Rough figures, taken from calculations and perturbed at random

Calculations on Mg on Zr's site next to Mg on Zr's site in monoclinic ZrO2 (P21/c) with approximate hybrid DFT (HSE06) (remark: the host may rearrange around Mg_Zr–Mg_Zr(0); the host may rearrange around Mg_Zr–Mg_Zr(-1)) yield an ε(0/-) − Ev of 1.31 eV.